Task: estimate the ML-r²SCAN+rVV10 result for non-crystalline SiAlON (24.9 at.% Si, 11.2 at.% Al, 58.1 at.% O and 5.7 at.% N) (remark: a learned potential made the glass).
Answer: mean bond length 1.681 Å